Estimated by a model fitted to DFT

At the ML-estimated hybrid DFT (HSE06) level, a defect pair of a C vacancy and the Co interstitial (V_C–Co_i) in 4H-SiC [P63mc] (remark: shallow levels aren't counted) shows a (0/−) acceptor level above the valence band of 2.48 eV.
At the ML-predicted hybrid DFT (HSE06) level, a defect pair of Al incorporated on the Cu sublattice and Mo incorporated on the Cu sublattice (Al_Cu–Mo_Cu) in cuprite (Cu2O) (remark: shallow levels aren't counted) shows a (2+/+) double donor level above the valence band of 0.86 eV.
According to ML-predicted hybrid DFT (HSE06), a defect pair of the H interstitial and the vanadium interstitial in sinoite (Si2N2O) (remark: shallow levels aren't counted) has a (4+/3+) transition level above the valence band of 0.08 eV.
According to estimated hybrid DFT (HSE06), a vacancy of O next to interstitial Cu in alpha-quartz SiO2 [P3221] (remark: shallow levels aren't counted) has a (0/−) acceptor level above the valence band of 6.13 eV.
At the ML-predicted hybrid DFT (HSE06) level, a defect pair of Se incorporated on the As sublattice and an As vacancy (Se_As–V_As) in zinc-blende GaAs (remark: shallow levels aren't counted) shows a (2+/0) transition level above the valence band of 0.48 eV.
At the ML-predicted hybrid DFT (HSE06) level, a defect pair of Nb incorporated on the Zn sublattice and P incorporated on the O sublattice (Nb_Zn–P_O) in zincite (ZnO) (remark: shallow levels aren't counted) shows a (2+/+) double donor level above the valence band of 2.07 eV.
At the ML-predicted hybrid DFT (HSE06) level, a defect pair of Hf incorporated on the Mo sublattice and O incorporated on the S sublattice (Hf_Mo–O_S) in 2H-MoS2 [P63/mmc] (remark: shallow levels aren't counted) shows a (0/−) acceptor level above the valence band of 0.21 eV.
According to surrogate hybrid DFT (HSE06), a defect pair of Fe incorporated on the Al sublattice and Mn incorporated on the Al sublattice (Fe_Al–Mn_Al) in w-AlN (remark: shallow levels aren't counted) has a (−/2−) double acceptor level above the valence band of 4.06 eV.
According to estimated hybrid DFT (HSE06), a defect pair of Nb incorporated on the Ga sublattice and the H interstitial (Nb_Ga–H_i) in cubic GaP (remark: shallow levels aren't counted) has a (0/−) acceptor level above the valence band of 1.63 eV.
According to surrogate hybrid DFT (HSE06), Nb on Mg's site next to a vacancy of O in MgO [Fm-3m] (remark: shallow levels aren't counted) has a (0/−) acceptor level above the valence band of 6.27 eV.
At the surrogate hybrid DFT (HSE06) level, Na on Be's site next to P on Be's site in wurtzite BeO [P63mc] (remark: shallow levels aren't counted) shows a (2−/4−) transition level above the valence band of 8.85 eV.
According to ML-estimated hybrid DFT (HSE06), Sc on Zr's site next to interstitial O in monoclinic ZrO2 [P21/c] (remark: shallow levels aren't counted) has a (−/3−) transition level above the valence band of 2.68 eV.
According to surrogate hybrid DFT (HSE06), a defect pair of the N interstitial and the Na interstitial (N_i–Na_i) in zircon-type ZrSiO4 (remark: shallow levels aren't counted) has a (3+/2+) triple donor level above the valence band of 1.39 eV.
At the ML-predicted hybrid DFT (HSE06) level, a defect pair of Cd incorporated on the B sublattice and Ga incorporated on the B sublattice (Cd_B–Ga_B) in cubic BAs (remark: shallow levels aren't counted) shows a (0/−) acceptor level above the valence band of 0.56 eV.
At the surrogate hybrid DFT (HSE06) level, a defect pair of Al incorporated on the In sublattice and P incorporated on the O sublattice (Al_In–P_O) in bixbyite In2O3 [Ia-3] (remark: shallow levels aren't counted) shows a (+/−) transition level above the valence band of 2.36 eV.
According to ML-predicted hybrid DFT (HSE06), Y on Hf's site next to interstitial O in HfZrO4 [Pc] (an ordered alloy) (remark: shallow levels aren't counted) has a (−/3−) transition level above the valence band of 2.4 eV.
At the ML-predicted hybrid DFT (HSE06) level, a defect pair of As incorporated on the Sr sublattice and Ti on the Sr site (As_Sr–Ti_Sr) in antiferrodistortive SrTiO3 (remark: shallow levels aren't counted) shows a (0/−) acceptor level above the valence band of 3.19 eV.
According to ML-hybrid DFT (HSE06), a defect pair of a Sb vacancy and the Mn interstitial (V_Sb–Mn_i) in zinc-blende GaSb (remark: shallow levels aren't counted) has a (+/0) donor level above the valence band of 0.2 eV.
According to estimated hybrid DFT (HSE06), a defect pair of O incorporated on the N sublattice and Sr incorporated on the B sublattice (O_N–Sr_B) in h-BN [P63/mmc] (remark: shallow levels aren't counted) has a (0/−) acceptor level above the valence band of 4.44 eV.
According to ML-predicted hybrid DFT (HSE06), a defect pair of Al incorporated on the Sn sublattice and Na incorporated on the Sn sublattice (Al_Sn–Na_Sn) in tetragonal rutile SnO2 (remark: shallow levels aren't counted) has a (+/0) donor level above the valence band of 0.44 eV.
At the estimated hybrid DFT (HSE06) level, a vacancy of Hf next to interstitial Cu in monoclinic HfO2 [P21/c] (remark: shallow levels aren't counted) shows a (−/2−) double acceptor level above the valence band of 1.9 eV.
According to estimated hybrid DFT (HSE06), a defect pair of Li incorporated on the Ga sublattice and the Cl interstitial (Li_Ga–Cl_i) in wurtzite GaN (remark: shallow levels aren't counted) has a (0/−) acceptor level above the valence band of 0.92 eV.
According to ML-predicted hybrid DFT (HSE06), a defect pair of Al incorporated on the Ge sublattice and Zn incorporated on the Ge sublattice (Al_Ge–Zn_Ge) in rutile GeO2 (remark: shallow levels aren't counted) has a (2−/3−) triple acceptor level above the valence band of 1.83 eV.
According to ML-estimated hybrid DFT (HSE06), a defect pair of Y incorporated on the In sublattice and the F interstitial (Y_In–F_i) in InGaZnO4 (indium gallium zinc oxide) [P2/m] (ordered alloy) (remark: shallow levels aren't counted) has a (0/−) acceptor level above the valence band of 0.95 eV.
According to ML-predicted hybrid DFT (HSE06), P on N's site next to interstitial K in β-Si3N4 [P63/m] (remark: shallow levels aren't counted) has a (2+/+) double donor level above the valence band of 0.33 eV.
At the surrogate hybrid DFT (HSE06) level, a defect pair of Sn on a lattice site and the F interstitial (Sn_Ge–F_i) in diamond-cubic Ge [Fd-3m] (remark: shallow levels aren't counted) shows a (+/−) transition level above the valence band of 0.12 eV.
At the estimated hybrid DFT (HSE06) level, a defect pair of B incorporated on the Hf sublattice and P incorporated on the O sublattice (B_Hf–P_O) in hafnon (HfSiO4) (remark: shallow levels aren't counted) shows a (−/2−) double acceptor level above the valence band of 3.68 eV.
According to ML-hybrid DFT (HSE06), a defect pair of the Na interstitial and the vanadium interstitial in diamond cubic Si (remark: shallow levels aren't counted) has a (+/0) donor level above the valence band of 0.92 eV.
According to ML-hybrid DFT (HSE06), a defect pair of Ga incorporated on the Al sublattice and Se incorporated on the O sublattice (Ga_Al–Se_O) in alpha-Al2O3 [R-3c] (remark: shallow levels aren't counted) has a (0/2−) transition level above the valence band of 7.23 eV.
At the ML-estimated hybrid DFT (HSE06) level, a defect pair of As incorporated on the Ga sublattice and C incorporated on the O sublattice (As_Ga–C_O) in β-Ga2O3 [C2/m] (remark: shallow levels aren't counted) shows a (0/2−) transition level above the valence band of 4.12 eV.
According to ML-hybrid DFT (HSE06), a defect pair of Al incorporated on the Ti sublattice and Si incorporated on the Ti sublattice (Al_Ti–Si_Ti) in anatase TiO2 [I41/amd] (remark: shallow levels aren't counted) has a (+/0) donor level above the valence band of 0.85 eV.
At the estimated hybrid DFT (HSE06) level, a defect pair of Ta incorporated on the Ge sublattice and Y incorporated on the Ge sublattice (Ta_Ge–Y_Ge) in zinc-blende Si0.5Ge0.5 (ordered alloy) (remark: shallow levels aren't counted) shows a (+/0) donor level above the valence band of 0.03 eV.